Values estimated by a neural network for materials that may not exist (not simulated directly).

Compound  Symmetry  Method  Remark  Result
TlBa₄InTa₂O₁₂  R3̄  ML-r2SCAN  -  average lattice thermal conductivity κL at 300 K without isotope scattering (Boltzmann transport equation, r2SCAN) 2.43 W/(m·K)
Ni₆PtGa  P4/mmm  ML-r2SCAN  -  predicted bandgap energy 0.00 eV
W₂Si(211) slab  I4/mcm  ML-LDA  -  surface energy σ 2.91 J/m^2
RuAl(110) on Pt2Si(101) (ThH2 structure)  -  ML-r²SCAN+rVV10  this method failed a lab check  work of interfacial separation per unit area 3.32 J/m^2